# Predictions of a model fitted to DFT for real and hypothetical materials (not simulated directly)

## tetragonal Fe3NiGe6 [#116], (104) slab
ML-r²SCAN results
work function: 4.57 eV

## tetragonal Hf2TaNi [#123], (110) slab
ML-r²SCAN+rVV10 results
work function: 4.21 eV

## orthorhombic Co2H [#60], (130) slab
ML-r²SCAN results
work function: 4.65 eV

## Sc2PdPt8 [P4/mmm], (001) surface
ML-r²SCAN results
work function: 4.95 eV

## tetragonal Ce3Cr2N6 [#139], (110) slab
ML-r²SCAN results
work function: 3.50 eV

## trigonal TiNb3C4 [#164], (0001) slab
ML-r²SCAN results
work function: 3.57 eV

## tetragonal MnPdAl2 [#123], (104) slab
ML-r²SCAN results
work function: 4.64 eV

## Sc4BS3 [Cmmm], (021) surface
ML-GGA-PBEsol results
work function: 3.36 eV